Estimates from a network trained on simulations for known or invented materials.

Within ML-r2SCAN meta-GGA, Zr6AgSi2 in P-62m is found to have a smallest principal plasma frequency of 2.15 eV. SnAl5Sb in P4/mmm, tetragonal was studied in ML-r2SCAN meta-GGA, where its smallest principal plasma frequency equals 7.03 eV. CaAl2CuSiRu3 in Cmmm, orthorhombic was studied in ML-r2SCAN meta-GGA, where its smallest principal plasma frequency equals 2.71 eV. Bi3Th2Se2 in Pmmm, orthorhombic was studied in ML-r2SCAN+rVV10, where its smallest principal plasma frequency equals 1.00 eV. Co3Y7 in P6_3mc, hexagonal was studied in ML-r2SCAN meta-GGA, where its smallest principal plasma frequency equals 0.90 eV. IrCa4As8 in Pmm2, orthorhombic was studied in ML-r2SCAN meta-GGA, where its smallest principal plasma frequency equals 0.75 eV. Ga2Pd2Pr in P4/nmm, tetragonal was studied in ML-r2SCAN meta-GGA, where its smallest principal plasma frequency equals 3.14 eV. Within ML-r2SCAN meta-GGA, Zn2Rh3Ge in P-3m1 is found to have a smallest principal plasma frequency of 4.51 eV.